According to ML-r2SCAN meta-GGA, CdIn2SnO6 (R3, #146) has a hole mass of 4 m_0.
According to ML-r2SCAN+rVV10, Rb2Y2UTe6 (C2/m) has a hole mass of 5 m_0.
According to ML-r2SCAN meta-GGA, an isolated Si impurity in Sc (Im-3m, #229) has an impurity solution energy relative to its pure element of -1.4 eV.
At the ML-r2SCAN meta-GGA level, Ba2CaAu4Sn3 (P-4m2, #115) shows a formation enthalpy of -0.7 eV/atom.